Estimates, from a fitted model

Columns: ML-estimated bulk modulus [GPa]; ML-estimated Debye characteristic temperature [kelvins]; ML-estimated formation energy [eV/atom]; ML-estimated Young's modulus [GPa]; ML-estimated melting point [K]
Li4.75Ni0.25Ge2: 38 403 -0.35 63 990
LaCBS$_{5}$: 37 280 -0.97 44.9 1100
B0.6Sc1.4O3: 170 671 -3.60 209 2200
Cs$_{1.5}$K$_{0.5}$Se: 14 120 -1.33 15.5 930
hexagonal PrCoMg (space group P6$_{3}$/mmc): 48 220 -0.13 52 910
Nb$_{0.7}$Co$_{2.3}$: 220 431 -0.16 249 1600
Co$_{7}$C$_{3}$: 240 476 0.09 229 1300
MoBr$_{3}$N: 11 130 -0.47 16.6 460